Predictions of a model fitted to DFT:

At the ML-r2SCAN with HSE06 band edges level, C(O) in triclinic CaSiO3 in P-1, No. 2 (remark: further charges may be stable) shows a transition level above valence band (0/-1) of 3.77 eV.